Values estimated by a neural network for known or invented materials

compound  space group  case  functional  remark  E(+1/0) - E$_{VBM}$ [eV]
HfZrC4O12  Pa-3  interstitial O  ML-r2SCAN with HSE06 band edges  further charges may be stable  1.6
AgS$_3$O$_5$N$_5$  P2$_1$/c, no. 14  $\mathrm{V_{O}}$ defect  ML-HSE06  further charges may be stable  0.3
AgCd$_2$AlS$_4$  I$\bar{4}$2m, no. 121  $\mathrm{Pd_{Al}}$ defect  ML-HSE06  further charges may be stable  0.4
In$_3$PO$_4$  P6$_3$, no. 173  $\mathrm{Co_{In}}$ defect  ML-DD-RSH-CAM  further charges may be stable  0.5
ordered Mg$_{0.25}$Zn$_{0.75}$As  P2$_1$, no. 4  $\mathrm{Pr_{As}}$ defect  ML-HSE06  further charges may be stable; 4f levels left out  0.5
ZnSnGaAs3  Cm  As vacancy  ML-HSE06  further charges may be stable  0.4
Zn$_4$Se$_3$O  R3m, no. 160  $\mathrm{O_{Zn}}$ defect  ML-r2SCAN with HSE06 band edges  further charges may be stable  0.3
Na$_2$BiSbS$_4$  P$\bar{1}$, no. 2  $\mathrm{Na_{Sb}}$ defect  ML-HSE06  further charges may be stable  0.3
KCu2NbSe4  Ama2  W on Nb's site  ML-HSE06  further charges may be stable  1.4
Li6Dy2B3P7  P2/m  interstitial B  ML-HSE06  further charges may be stable; 4f levels left out  0.8
MgBeGe$_2$As$_4$  I$\bar{4}$, no. 82  $\mathrm{H_{i}}$ defect  ML-HSE06  further charges may be stable  1.0
ZnMnO$_2$  Pmn2$_1$, no. 31  $\mathrm{H_{i}}$ defect  ML-HSE06  further charges may be stable  2.0